Surrogate-model predictions

Q: What does estimated r²SCAN+rVV10 give for Al(110) [Fm-3m]/LaAsTe(001) [Pnma] (remark: this method failed a lab check: work of separation)?
A: The interfacial work of separation is 0.99 J m⁻².

Q: What does estimated r²SCAN+rVV10 give for Zr$_{3}$GeO$_{8}$(001) [I-42m]/SiO$_{2}$(001) [I-42d]?
A: The interfacial work of separation is 2.81 J m⁻².

Q: What does estimated r²SCAN+rVV10 give for I4/mmm TiAl3(001) on Pnma Cr3C(001)?
A: The interfacial work of separation is 4.83 J m⁻².

Q: What does estimated r²SCAN+rVV10 give for Pd(100) [Fm-3m]/HfTe$_{5}$(010) [Cmcm]?
A: The interfacial work of separation is 1.6 J m⁻².